a-Si-B-P-O-N (cation ratio Si:B:P = 71:24:5, N/(N+O) = 0.51)
functional: ML-r²SCAN with HSE06's shift
remark: a learned potential made the glass; this method failed a lab check
predicted E_Tauc: 5.03 eV

a-Si-Zr-O-N (cation ratio Si:Zr = 83:17, N/(N+O) = 0.07)
functional: ML-r²SCAN with HSE06's shift
remark: a learned potential made the glass; this method failed a lab check
predicted E_Tauc: 5.30 eV

a-In–Sb–Te–Se (11 at.% In, 4 at.% Sb, 41 at.% Te and 44 at.% Se)
functional: ML-r²SCAN with HSE06's shift
remark: a learned potential made the glass; this method failed a lab check
predicted E_Tauc: 0.75 eV

amorphous Hf77Nb15Al8 oxide
functional: ML-r²SCAN with HSE06's shift
remark: a learned potential made the glass; this method failed a lab check
predicted E_Tauc: 4.43 eV

a-Ge–Sb–S (40 at.% Ge, 22 at.% Sb and 38 at.% S)
functional: ML-r²SCAN with HSE06's shift
remark: a learned potential made the glass; this method failed a lab check
predicted E_Tauc: 0.56 eV

amorphous B65Hf21Mo14 oxide
functional: ML-r²SCAN with HSE06's shift
remark: a learned potential made the glass; this method failed a lab check
predicted E_Tauc: 4.35 eV

a-Sb–Te–Se–S (11 at.% Sb, 22 at.% Te, 55 at.% Se and 12 at.% S)
functional: ML-r²SCAN with HSE06's shift
remark: a learned potential made the glass; this method failed a lab check
predicted E_Tauc: 0.97 eV

a-Al0.74Te0.26Ox
functional: ML-r²SCAN with HSE06's shift
remark: a learned potential made the glass; this method failed a lab check
predicted E_Tauc: 4.17 eV